Task: estimate the ML-r²SCAN with HSE06 band edges result for Sc on V's site in V2Te2O9 (P21/c) (in the growth that favours it most) (remark: further charges may be stable).
Answer: formation energy with Fermi level at valence band top (charge 0) 3.3 eV